# Properties predicted by machine learning for materials that may not exist

At the ML-r2SCAN+U level, MoErF6 (space group Fm-3m) (remark: 4f levels left out) shows an estimated minimum direct energy gap of 4.6 eV.